{"formula": "amorphous Nd0.6Al0.4O1.5 on InP", "xc": "ML-r2SCAN with hybrid band edges", "remark": "a learned potential made the glass; this method failed a lab check; 4f levels left out", "CBO (insulator relative to the semiconductor) [eV]": 2.63}